compound  symmetry  method  remark  highest optical phonon frequency at Γ [cm⁻¹]
Ga₄GeAs₂S  No. 121  ML-r2SCAN meta-GGA  without LO-TO splitting  311